Machine-learning estimates, not calculations

MgTiO3(10−14) covered by Al3Sc(111); ML-r2SCAN+rVV10 (remark: this method failed a lab check: a work of adhesion's change between two substrates); W_sep 1.17 J m-2
P-3m1 Ni2In3(0001) with a P-6m2 NbN(10-10) overlayer; ML-r2SCAN+rVV10; W_sep 1.15 J m-2
P63/mmc Ti3Al(0001) on P63/mmc Sr(0001); ML-r2SCAN+rVV10; W_sep 1.94 J m-2
WSi2(101) covered by La(001); ML-r2SCAN+rVV10 (remark: this method has passed no lab check, and failed one on pairs that react); W_sep 2.98 J m-2
Fm-3m Co(110) on P42/mnm RuIn3(101); ML-r2SCAN+rVV10 (remark: this method failed a lab check: work of separation); W_sep 2.7 J m-2
P4/mmm MnPt(110) on Pnma Sr2Sn(001); ML-r2SCAN+rVV10 (remark: this method failed a lab check: work of separation); W_sep 1.93 J m-2
C2 Ni5Ge3(110) with a Pnma PtSi(011) overlayer; ML-r2SCAN+rVV10; W_sep 3.03 J m-2
R-3c NdAlO3(10-14) with a P63/mmc Nb2AlC(0001) overlayer; ML-r2SCAN+rVV10 (remark: this method failed a lab check: work of separation); W_sep 2.45 J m-2
Pnma Pt2Ge3(001) on R-3m PtTe(0001); ML-r2SCAN+rVV10; W_sep 0.95 J m-2
P-421m BaTe3(100) with a P42/mnm RuO2(101) overlayer; ML-r2SCAN+rVV10 (remark: this method failed a lab check: work of separation); W_sep 0.92 J m-2
Pnma Sr2Ge(001) with a Fm-3m YP(100) overlayer; ML-r2SCAN+rVV10 (remark: this method failed a lab check: work of separation); W_sep 0.85 J m-2
P4/mmm TiAl(101) on P4/nmm Ta2Se(001); ML-r2SCAN+rVV10; W_sep 1.19 J m-2
Cmce KO(010) with a Fd-3m Pd13Te3(100) overlayer; ML-r2SCAN+rVV10 (remark: this method failed a lab check: work of separation); W_sep 0.92 J m-2
F-43m ZnTe(100) with a P63/mmc Sc2O2S(0001) overlayer; ML-r2SCAN+rVV10; W_sep 0.43 J m-2
Im-3m Cs(110) with a Fm-3m Cu(111) overlayer; ML-r2SCAN+rVV10; W_sep 0.99 J m-2
P6/mmm ScB2(10-11) with a P63/mmc Cd(10-10) overlayer; ML-r2SCAN+rVV10; W_sep 1.83 J m-2